ML-DFT (r2SCAN) predicts that LaNi2GaSn [P4/nmm] has a colour CIELAB (L*) of 75.
ML-r2SCAN+rVV10 with HSE06 band edges gives an α-CaF2 (110)/tetragonal lanthanum oxytelluride (103) junction a conduction offset (film less substrate) of 1.2 eV.